crystal, symmetry, system, functional, work function [eV]
tetragonal hafnium cesium nitride HfCs2N, "P4/nmm, No. 129", (111)-oriented surface, ML-r2SCAN meta-GGA, 2.09
HgSe, Fm-3m, (100) surface, ML-r2SCAN meta-GGA, 5.21
orthorhombic nickel manganese germanide NiMnGe, "Pnma, No. 62", (013)-oriented surface, ML-r2SCAN meta-GGA, 4.54
Dy4Cd, I4/mmm, (112) surface, ML-r2SCAN meta-GGA, 3.22
trigonal Y-Mg compound YMg2, "P31m, No. 157", (11-22)-oriented surface, ML-r2SCAN meta-GGA, 3.44
tetragonal tungsten triboride (WB3), "P42/mmc, No. 131", (201)-oriented surface, ML-r2SCAN meta-GGA, 4.92
monoclinic Ag-Cu-Sn compound Ag6Cu2Sn7, "C2/m, No. 12", (010)-oriented surface, ML-r2SCAN meta-GGA, 4.33
Zr2IrPt, Amm2, (131) surface, ML-r2SCAN meta-GGA, 4.05
orthorhombic lanthanum silicide La3Si4, "Cmcm, No. 63", (100)-oriented surface, ML-r2SCAN meta-GGA, 2.75
As3Mn, P-1, (10-1) surface, ML-r2SCAN meta-GGA, 4.84
orthorhombic TaAl2CoNi3Rh, "Fmm2, No. 42", (001)-oriented surface, ML-r2SCAN meta-GGA, 4.76
cubic V-Cr-Mo compound V6Cr2Mo, "Fd-3m, No. 227", (211)-oriented surface, ML-r2SCAN meta-GGA, 3.98